# A fitted model's guesses for possibly hypothetical materials

ML-r2SCAN+rVV10 run on Th2OS3 (Pmn21) finished: volume = 20.5 Å³/atom
ML-r²SCAN run on Sc2SnMg (Cmcm) finished: volume = 22.6 Å³/atom
ML-r²SCAN run on Pb2RhTaO6 (Fm-3m) finished: volume = 12.8 Å³/atom
ML-r²SCAN run on Yb3Fe3Ga8 (Immm) finished: volume = 17.4 Å³/atom